ML PdSe$_{2}$ contacted by In(101) by ML-r2SCAN+rVV10 → work of adhesion W$_{adh}$ for rigid separation 0.63 J/m²
orthorhombic LaLuO$_{3}$ by ML-r2SCAN → α$_{V}$/3 at room temperature 7.5 10⁻⁶/K
BaO$_{7}$Te$_{2}$Zn (Ama2, #40), (100) face by ML-r2SCAN → γ$_{surf}$ 0.74 J/m²
amorphous Si84Al16 oxynitride with 30% N by an ML model of a learned potential → ρ$_{mass}$ 2.59 g/cm³
PtY2Se4O16 (P-1) by ML-GW (G0W0 from r2SCAN) → estimated bandgap 5.52 eV
As$_{3}$Hf$_{3}$K$_{2}$P$_{2}$Pd$_{9}$Sb$_{2}$ (P2$_{1}$/m, #11) by ML-HSE06 → estimated bandgap 0.00 eV
Li2GaBiSe2S2 (C2), S vacancy by ML-r2SCAN with HSE06 band edges (remark: further charges may be stable) → E(0/−) - E$_{VBM}$ 2.04 eV
interface of Si$_{0.875}$Ge$_{0.03125}$Sn$_{0.09375}$ with Si$_{0.75}$Ge$_{0.25}$, pseudomorphic on Si$_{0.5}$Ge$_{0.5}$(001) by ML-HSE06+SOC (remark: this method failed a lab check) → valence band offset E$_{v}$(first layer) − E$_{v}$(second layer) 0.04 eV
CsNaTe (Pnma, #62), sodium-on-cesium antisite by ML-r2SCAN+rVV10 with HSE06 band edges (remark: further charges may be stable) → E(+/0) - E$_{VBM}$ 0.22 eV
BL InSiTe$_{3}$ by ML-r2SCAN+rVV10 (remark: this method failed a lab check) → work of separation 0.260 J/m²
non-crystalline Hf-Zr-Ta-O-N (cation ratio Hf:Zr:Ta = 79:13:8, N/(N+O) = 0.5) by ML-r2SCAN with HSE06's shift (remark: a learned potential made the glass; this method failed a lab check) → estimated Tauc gap 3.13 eV
Cr$_{5}$Si$_{3}$ (I4/mcm, #140), Si–Cr antisite pair, charge: 0 by ML-r2SCAN → energy required to interchange two atoms on nearby lattice sites 2.04 eV